Properties predicted by machine learning for materials that may not exist (not simulated directly).

When rhombohedral Sn5As6 (space group R3m, rhombohedral) is calculated with ML-DFT-HSE06, the estimated energy band gap is 0.00 eV.
When orthorhombic ScSbN (space group Pmma, orthorhombic) is calculated with ML-DFT-HSE06, the estimated energy band gap is 0.00 eV.
We ran ML-GW (G0W0 from r²SCAN) on La4In2O9 (space group P21/c) and found that its estimated energy band gap is 4.62 eV.
When ScVIr2Sb2 (space group I-42d) is calculated with ML-DFT-HSE06, the estimated energy band gap is 1.10 eV.
We ran ML-HSE06 with spin-orbit coupling on triclinic PaMg2K3Se6 (space group P-1, triclinic) and found that its estimated energy band gap is 2.72 eV.
We ran ML-DFT-HSE06 on rhombohedral SnNiSe3 (space group R-3m, rhombohedral) and found that its estimated energy band gap is 0.00 eV.
When monoclinic Tl3NaCs2Cl6 (space group C2/m, monoclinic) is calculated with ML-DFT-HSE06, the estimated energy band gap is 4.32 eV.
We ran ML-DFT-HSE06 on tetragonal In10CrK4Se19 (space group I-4c2, tetragonal) and found that its estimated energy band gap is 1.58 eV.
We ran ML-DFT-HSE06 on tetragonal ordered Mg0.5Cd0.5Te (space group P-4m2, tetragonal) and found that its estimated energy band gap is 2.36 eV.
When monoclinic C2H4N4 (space group Cc, monoclinic) is calculated with ML-DFT-HSE06, the estimated energy band gap is 6.55 eV.
When tetragonal W2Cu8S5O5 (space group P42nm, tetragonal) is calculated with ML-DD-r²SCANH with spin-orbit coupling, the estimated energy band gap is 2.21 eV.
We ran ML-DFT-HSE06 on CoPd3 (space group Pnnm) and found that its estimated energy band gap is 0.00 eV.